According to ML-DFT-r2SCAN, Ru₂CaSrO₆ [Pmc2₁] has a lead of parallel spins over the best other order of 20 meV per magnetic atom.
According to ML-r2SCAN+U, Pu₇Ti₉Sr₁₆O₄₈ [Fm3̄m] has a lead of parallel spins over the best other order of -2 meV per magnetic atom.
At the ML-DFT-r2SCAN level, Pt₆Os₂KO₁₂ [P4̄m2] shows a lead of parallel spins over the best other order of -2 meV per magnetic atom.
At the ML-DFT-r2SCAN level, CoMoAlSi [P4mm] shows a lead of parallel spins over the best other order of -1 meV per magnetic atom.